Learned estimates of DFT results for possibly hypothetical materials.

When orthorhombic Zr7Sc2Ta7Cu2P10 (Pnma) is calculated with ML-r2SCAN meta-GGA, the zero point energy is 41.5 meV/atom.
We ran ML-r2SCAN+rVV10 on orthorhombic BaH2O2Br8 (Pnma) and found that its zero point energy is 63.7 meV/atom.
When cubic Mg3Pt2Al (Fd-3m) is calculated with ML-r2SCAN meta-GGA, the zero point energy is 35.8 meV/atom.
When triclinic Zn5Ga10Te3S2O15 (P1) is calculated with ML-r2SCAN+rVV10, the zero point energy is 58.5 meV/atom.
We ran ML-r2SCAN meta-GGA on tetragonal Hf5Be2Si2B4Ru10 (P4/mbm) and found that its zero point energy is 50.1 meV/atom.
When cubic Sr15Ca5Pt8O36 (F-43m) is calculated with ML-r2SCAN meta-GGA, the zero point energy is 56.9 meV/atom.
When trigonal WMoNbSeS2 (P3m1) is calculated with ML-r2SCAN+rVV10, the zero point energy is 43.5 meV/atom.
We ran ML-r2SCAN meta-GGA on triclinic Lu9Sc6Au5O30 (P-1) and found that its zero point energy is 62.6 meV/atom.
When cubic HfV2O7 (Pa-3) is calculated with ML-r2SCAN meta-GGA, the zero point energy is 72.9 meV/atom.
We ran ML-r2SCAN+U on Mn3Nb4FeNi8O24 (P1) and found that its zero point energy is 67.3 meV/atom.
When tetragonal C16H16N6 (P4) is calculated with ML-r2SCAN+rVV10, the zero point energy is 209 meV/atom.
We ran ML-r2SCAN+rVV10 on rhombohedral Ba4Sr16Se5S15 (R3m) and found that its zero point energy is 27.0 meV/atom.
We ran ML-r2SCAN meta-GGA on monoclinic CuSr4O5 (C2/m) and found that its zero point energy is 45.4 meV/atom.
We ran ML-r2SCAN meta-GGA on cubic Mn6GeVS8 (F-43m) and found that its zero point energy is 37.5 meV/atom.
When cubic LaSrIrH6 (F-43m) is calculated with ML-r2SCAN meta-GGA, the zero point energy is 143 meV/atom.
When LaScSe3 (Pnma) is calculated with ML-r2SCAN+rVV10, the zero point energy is 26.5 meV/atom.
We ran ML-r2SCAN meta-GGA on tetragonal AcVO4 (I4_1/a) and found that its zero point energy is 66.9 meV/atom.
We ran ML-r2SCAN meta-GGA on triclinic Cs9Al6In3Te5Se10O3 (P-1) and found that its zero point energy is 29.5 meV/atom.
We ran ML-r2SCAN+U on triclinic CoV(NO4)2F2 (P-1) and found that its zero point energy is 94 meV/atom.
When rhombohedral TiW3Cl8O7 (R-3c) is calculated with ML-r2SCAN+rVV10, the zero point energy is 54.9 meV/atom.
We ran ML-r2SCAN meta-GGA on trigonal NbAlIn2WO9 (P-31c) and found that its zero point energy is 69.5 meV/atom.
When tetragonal Gd7BiTe7SeF8 (P4/nmm) is calculated with ML-r2SCAN meta-GGA, the zero point energy is 28.0 meV/atom.
When monoclinic Ga2GeSi (P2_1/m) is calculated with ML-r2SCAN meta-GGA, the zero point energy is 36.4 meV/atom.
We ran ML-r2SCAN meta-GGA on triclinic BiNiO (P1) and found that its zero point energy is 39.2 meV/atom.